Estimates from a network trained on simulations for real and hypothetical materials.

crystal, space group, system, functional, remark, result
BeAu on AlGaN2(10-10), -, -, ML-r2SCAN meta-GGA, -, interfacial energy σ 0.43 J/m^2
amorphous SiO2–HfO2 dielectric stack incorporating a layer of Ba–V–O with cation fractions of 75% Ba and 25% V, -, -, ML-r2SCAN meta-GGA, a learned potential made the glass; this method failed a lab check; the HfO2 is largely crystalline, V_t shift -1.138 V
Cu2Al2Te3Se, No. 31, "Te-site vacancy (VTe), in the growth that favours it most", ML-r²SCAN with HSE06 band edges, further charges may be stable, midgap formation energy 2.69 eV
La13Ge10Pt4Au2, No. 6, "Pt_La + La_Pt antisite pair, charge: 0", ML-r2SCAN meta-GGA, -, formation energy of a close antisite pair 3.45 eV
Bi2Te2S, No. 166, substitutional P impurity at the S site (PS), ML-r²SCAN+rVV10 with HSE06 band edges, further charges may be stable, acceptor level (0/−) above E_v 0.00 eV
CaNiGe, No. 62, -, ML-r2SCAN meta-GGA, -, unscreened plasma frequency 3.26 eV
Sr solute in Pd at 850 K, -, -, ML-r2SCAN meta-GGA, -, free energy of grain boundary segregation -1.00 eV
Ce(001) on Pb-ended PbTiO3(100) (tetragonal perovskite structure), -, -, ML-r²SCAN+rVV10 with HSE06 band edges, -, n-type Schottky barrier 0.52 eV
ScRuGe, No. 189, -, ML-HSE06 hybrid DFT, -, predicted VBM–CBM gap 0.00 eV
KLuS2(10-14)/Pm(0001) stack, -, -, ML-r²SCAN+rVV10, this method failed a lab check, work of separation W_sep 1.26 J/m^2
Ta(110)/fluorite-structured CeO2(111), -, -, ML-r²SCAN+rVV10 with HSE06 band edges, -, n-type Schottky barrier 0.65 eV
MnRhLuS4, P2/m, -, ML-r2SCAN meta-GGA, without LO-TO splitting, highest optical phonon frequency at Γ 348 cm⁻¹
a-Ge33Sb44S23, -, -, ML-r²SCAN+rVV10, a learned potential made the glass, ρ 5.12 g/cm3
amorphous Mg86S14 oxide, -, -, ML-r²SCAN+rVV10, a learned potential made the glass, ρ 3.05 g/cm3
La2Cu4Ge3P3, No. 187, (10-11)-oriented surface, ML-r2SCAN meta-GGA, -, γ_surf 0.89 J/m^2
NaBe2BO4, No. 121, -, ML-HSE06 hybrid DFT, -, high-frequency dielectric constant 2.80